| formula | space group | case | theory | remark | result |
|---|---|---|---|---|---|
| LaTlS3 | Pnma | V_S migration, ion charge: -2, path: the easiest | ML-HSE06 on a learned potential's paths | - | diffusion barrier 0.5 eV |
| ScGa on AlGaN2 (0001) | - | - | ML-r2SCAN with HSE06 band edges | this method failed a lab check | n-type Schottky barrier height 1.1 eV |
| La3Ag2Au9 | Immm | - | ML-r2SCAN | - | B_0 97 GPa |
| cubic NaF (100) covered by face-centered cubic Ag (100), fit 2 | - | - | ML-r2SCAN+rVV10 with HSE06 band edges | this method failed a lab check | n-type Schottky barrier height 3.9 eV |
| RbAs4O6I | C2/c | - | ML-HSE06 with spin-orbit coupling where it matters, over all directions | - | effective mass of electrons 0.8 mₑ |
| Rb2Ge2Se5 | C2/c | - | ML-r2SCAN+rVV10 | - | predicted bandgap 2.0 eV |
| bcc Na (100)/tetragonal CuAu (110), fit 4 | - | - | ML-r2SCAN+rVV10 | this method failed a lab check | work per unit area to separate the interface into two free surfaces 1.5 J/m2 |
| In2GeSe | I-42d | interstitial H | ML-DD-RSH-CAM | further charges may be stable | (+1/0) donor level above the valence band 0.5 eV |